Estimated by a model fitted to DFT

formula & functional & remark & result \\
\hline
P6/mmm LaCu2(10-11) on P21/m Pt6Si5(001) & estimated r2SCAN+rVV10 & - & work per unit area to separate the interface into two free surfaces 2.86 J/m² \\
orthorhombic Y$_{4}$C$_{5}$(010)/hexagonal WSe$_{2}$(0001) interface & estimated r2SCAN+rVV10 & this method failed a lab check: work of separation & work per unit area to separate the interface into two free surfaces 0.87 J/m² \\
hexagonal Sc$_{5}$Ge$_{3}$(0001)/rhombohedral KYS$_{2}$(0001) interface & estimated r2SCAN+rVV10 & this method failed a lab check: work of separation & work per unit area to separate the interface into two free surfaces 0.9 J/m² \\
P63/mcm Zr5Si3(10-10) on P4/mbm V3B2(201) & estimated r2SCAN+rVV10 & - & work per unit area to separate the interface into two free surfaces 4.62 J/m² \\
Hf(0001) on RuB2(210) (ruthenium diboride structure) & estimated r2SCAN+rVV10 & this method has passed no lab check, and failed one on pairs that react & reversible work per unit area to separate the interface into two free surfaces 5.01 J/m² \\
cubic YP(100)/cubic Co$_{2}$MnSi(110) interface & estimated r2SCAN+rVV10 & - & work per unit area to separate the interface into two free surfaces 1.95 J/m² \\
hexagonal MgB$_{2}$(0001)/rhombohedral KYS$_{2}$(0001) interface & estimated r2SCAN+rVV10 & this method failed a lab check: work of separation & work per unit area to separate the interface into two free surfaces 0.58 J/m² \\
AlB2-type YbSi$_{2}$(11$\bar{2}$1)/L12 NbIr$_{3}$(100) interface & estimated r2SCAN+rVV10 & - & work per unit area to separate the interface into two free surfaces 5.05 J/m² \\